Task: estimate the ML-r2SCAN+rVV10 result for GdLiCs2As2 (space group No. 72).
Answer: m_h 1.0 mₑ

Task: estimate the ML-r2SCAN+rVV10 result for LaCa9Te4As5 (space group No. 63).
Answer: m_h 0.7 mₑ

Q: What does ML-r2SCAN give for GeMgLaBiO6 (space group P-1)?
A: The m_h is 2.7 mₑ.

Task: estimate the ML-r2SCAN+rVV10 result for C4H7N3O2 (space group No. 14).
Answer: m_h 7 mₑ

Q: What does ML-r2SCAN+rVV10 give for Sb2Te3 (space group No. 164)?
A: The m_h is 0.18 mₑ.

Q: What does ML-r2SCAN+rVV10 give for Sn6H17Ag2Rb3O5S2 (space group No. 4)?
A: The m_h is 2.4 mₑ.

Task: estimate the ML-r2SCAN+rVV10 result for GdRb3Br6 (space group No. 5).
Answer: m_h 8 mₑ

Q: What does ML-r2SCAN+rVV10 give for Sc2Tl4Bi2SeS7 (space group P2/m)?
A: The m_h is 0.4 mₑ.